Machine-learning estimates, not calculations

Within ML-estimated HSE06, H on Si's site next to interstitial Si in silicon is found to have a binding energy for H_Si(-1) + Si_i(+2) → H_Si–Si_i(+1) of 3.43 eV.